Estimated by a model fitted to DFT

Compound, Method, Remark, Result
interface between K (110) and HfSiO4 (100), surrogate r2SCAN+rVV10, this method failed a lab check: a work of adhesion's change between two substrates, interfacial cleavage energy 0.69 J/m2
YPd3 (111)/LaB6 (111) junction, surrogate r2SCAN+rVV10, -, work of separation (WoS) 3.28 J/m2
ScRh3 (100)/KTaO3 (100) junction, surrogate r2SCAN+rVV10, this method failed a lab check: work of separation, work of separation (WoS) 0.94 J/m2
Fd-3m ScNi2(111) on P-3m1 MgCl2(0001), surrogate r2SCAN+rVV10, this method failed a lab check: work of separation, work of separation (WoS) 0.49 J/m2
LiGa (110)/HfPdSn (100) junction, surrogate r2SCAN+rVV10, this method failed a lab check: work of separation, work of separation (WoS) 2.01 J/m2
ZnV2O6 (001)/RuSb2 (010) junction, surrogate r2SCAN+rVV10, -, work of separation (WoS) 0.33 J/m2
interface between Ce (111) and Ti-ended Ti2AlC (0001), surrogate r2SCAN+rVV10, "this method has passed no lab check, and failed one on pairs that react", interfacial cleavage energy 3.04 J/m2
RbDyO2 (0001)/ZnRh2O4 (111) junction, surrogate r2SCAN+rVV10, -, work of separation (WoS) 1.31 J/m2
P63/mmc Hf(10-11) on Fm-3m K2SiF6(111), surrogate r2SCAN+rVV10, this method failed a lab check: work of separation, work of separation (WoS) 0.44 J/m2
Pm-3m TiRe(100) on C2/m Y2Si2O7(110), surrogate r2SCAN+rVV10, this method failed a lab check: work of separation, work of separation (WoS) 1.51 J/m2
Nb2AlC (0001)/Sr2PdO3 (001) junction, surrogate r2SCAN+rVV10, this method failed a lab check: work of separation, work of separation (WoS) 2.76 J/m2
Cmcm VB(010) on P213 RuSi(100), surrogate r2SCAN+rVV10, this method failed a lab check: work of separation, work of separation (WoS) 4.78 J/m2
SrHg (100)/TlBiS2 (01-12) junction, surrogate r2SCAN+rVV10, this method failed a lab check: work of separation, work of separation (WoS) 1.81 J/m2
MgNb2O6 (100)/YTaO4 (001) junction, surrogate r2SCAN+rVV10, -, work of separation (WoS) 1.2 J/m2
ScAs (100)/V (100) junction, surrogate r2SCAN+rVV10, -, work of separation (WoS) 2.47 J/m2
Yb3Si5 (10-11)/PdGa (110) junction, surrogate r2SCAN+rVV10, -, work of separation (WoS) 2.47 J/m2
HoTl (100)/Ti5Se4 (110) junction, surrogate r2SCAN+rVV10, -, work of separation (WoS) 1.82 J/m2
P-62m TaN(11-20) on Cmc21 MoP2(111), surrogate r2SCAN+rVV10, -, work of separation (WoS) 1.47 J/m2
P6/mmm MgB2(10-10) on Pnma Ru2Si(100), surrogate r2SCAN+rVV10, -, work of separation (WoS) 6.1 J/m2
Sr(111) on ScB2(10−11) (aluminium diboride structure), surrogate r2SCAN+rVV10, "this method has passed no lab check, and failed one on pairs that react", interfacial cleavage energy 1.56 J/m2
Im-3m Fe(100) on Pm-3m TbZn(100), surrogate r2SCAN+rVV10, -, work of separation (WoS) 3.24 J/m2
AlNbO4 (20-1)/YCuS2 (101) junction, surrogate r2SCAN+rVV10, -, work of separation (WoS) 0.75 J/m2
RbBr (100)/RbAlF4 (001) junction, surrogate r2SCAN+rVV10, -, work of separation (WoS) 0.19 J/m2
interface between Ni (001) and WO2 (100), surrogate r2SCAN+rVV10, "this method has passed no lab check, and failed one on pairs that react", interfacial cleavage energy 2.59 J/m2
Ru (0001)/Cu (111) junction, surrogate r2SCAN+rVV10, -, work of separation (WoS) 3.92 J/m2
Ti5Te4 (110)/TiB (001) junction, surrogate r2SCAN+rVV10, -, work of separation (WoS) 1.84 J/m2
bcc W (110)/PbTe (100) junction, surrogate r2SCAN+rVV10, this method failed a lab check: work of separation, work of separation (WoS) 2.09 J/m2
Ca (111)/Cu2MgSiSe4 (010) junction, surrogate r2SCAN+rVV10, this method failed a lab check: work of separation, work of separation (WoS) 1.67 J/m2
Mn2Au (001)/NiSi (001) junction, surrogate r2SCAN+rVV10, -, work of separation (WoS) 3.62 J/m2
ThOTe (001)/Pb2O3 (10-1) junction, surrogate r2SCAN+rVV10, -, work of separation (WoS) 0.33 J/m2
CuAu3 (100)/ScPd3 (100) junction, surrogate r2SCAN+rVV10, -, work of separation (WoS) 3.98 J/m2
BaAg5 (10-10)/Hf (10-10) junction, surrogate r2SCAN+rVV10, -, work of separation (WoS) 2.6 J/m2